Surrogate-model predictions for real and hypothetical materials (not first-principles results):

Formula; Space group; System; Functional; Remark; Result
LiYSeS; R3m, rhombohedral; -; ML-DFT-r2SCAN; -; average LTC at room temperature excluding isotope scattering, from r2SCAN Boltzmann transport calculations 2.62 W/m-K
non-crystalline Sn0.53In0.34Ga0.08Si0.05Ox; -; -; ML-r2SCAN+rVV10; a learned potential made the glass; density 6.41 g/cm3
HfN on GaP(001); -; -; ML-r2SCAN with HSE06 band edges; this method failed a lab check; n-type barrier height 1.13 eV
Tl3Sc3US8; R-3m; (01-15) surface, from the bulk band edges; ML-r2SCAN+rVV10; -; ionization energy 4.61 eV